Neural-network predictions for known or invented materials (not calculations):

SiH<sub>21</sub>C<sub>17</sub>O<sub>3</sub>F (space group P-1, triclinic) by ML-r2SCAN+rVV10 → density 1.4 g/cm³